Surrogate-model predictions for known or invented materials

YNi₂(110)/cubic GaN(110) stack
functional: ML-r²SCAN+rVV10
remark: this method failed a lab check
W_sep: 2.85 J m⁻²

Ga₂Te₅(101)/GaP(110) stack
functional: ML-r²SCAN+rVV10
remark: this method failed a lab check
W_sep: 0.69 J m⁻²